Machine-learning estimates, not calculations

rhombohedral LiTaO3, Mn_int in charge state +1 by ML-estimated r2SCAN -> rate-limiting migration barrier 1.14 eV